Neural-network predictions (not calculations).

Task: estimate the ML-DFT (r2SCAN) result for a neutral vacancy on the thulium sublattice (V<sub>Tm</sub>) in CoSi<sub>3</sub>Tm<sub>3</sub> in C2/m (Tm-rich).
Answer: formation enthalpy 3.4 eV

Task: estimate the ML-HSE06 with spin–orbit coupling result for GaSb/Cd0.9375Mg0.0625S0.0625Se0.9375 on GaSb(001) (remark: this method failed a lab check).
Answer: valence band offset ΔE<sub>v</sub> (positive if lower in Cd<sub>0.9375</sub>Mg<sub>0.0625</sub>S<sub>0.0625</sub>Se<sub>0.9375</sub>) 1.5 eV

Q: What does ML-DFT (r2SCAN) give for InScY<sub>2</sub> in P4/mmm?
A: The Drude plasma energy ħΩ_p is 2.6 eV.

Q: What does ML-DFT (r2SCAN) give for Ga<sub>2</sub>Mo<sub>2</sub>Ni<sub>3</sub>Tc in P3?
A: The incompressibility is 221 GPa.

Q: What does ML-DFT (r2SCAN) give for amorphous Si90Al10 oxynitride with 37% N (remark: a learned potential made the glass)?
A: The E<sub>form</sub> is -2.1 eV per atom.

Q: What does ML-r2SCAN+U and HSE06 give for FeH<sub>3</sub>KO<sub>6</sub>Si<sub>3</sub> in P6<sub>3</sub>22?
A: The high-frequency dielectric constant is 2.5.

Task: estimate the ML-r2SCAN with HSE06's shift result for amorphous Y53La17Si16Ba14 oxynitride with 38% N (remark: a learned potential made the glass; this method failed a lab check).
Answer: estimated band gap energy by the Tauc method 3.2 eV

Task: estimate the ML-r2SCAN+rVV10 result for a-Hf<sub>0.75</sub>Sc<sub>0.22</sub>Al<sub>0.03</sub>O<sub>x</sub>N<sub>y</sub> (N/(N+O) = 0.15) (remark: a learned potential made the glass).
Answer: E<sub>form</sub> -3.4 eV per atom

Q: What does ML-r2SCAN+rVV10 give for a-Hf<sub>0.84</sub>Sc<sub>0.1</sub>Si<sub>0.06</sub>O<sub>1.95</sub> (remark: a learned potential made the glass)?
A: The ρ is 8.6 g/cm³.

Q: What does ML-r2SCAN+rVV10 with HSE06 band edges give for Pm-3m ZrRu(110) on Pmn21 Te2SO7(010) (remark: this method failed a lab check)?
A: The φ<sub>Bn</sub> is 2.0 eV.

Q: What does ML-HSE06 with spin–orbit coupling give for InAlAs (In fraction 0.75)/Zn<sub>0.5625</sub>Cd<sub>0.4375</sub>Se<sub>0.9375</sub>Te<sub>0.0625</sub> grown on InP(110) (remark: this method failed a lab check)?
A: The conduction band offset ΔE<sub>c</sub> (positive if lower in In<sub>0.75</sub>Al<sub>0.25</sub>As) is 0.0 eV.

Q: What does ML-DFT (r2SCAN) give for triclinic CaGe<sub>2</sub>O<sub>5</sub>?
A: The high-frequency dielectric constant is 3.6.